ML-r²SCAN+U shifted to the HSE06 gap predicts that SrIrTeO6 (P42nm) has an α_direct at λ = 589 nm of 11.1 per μm.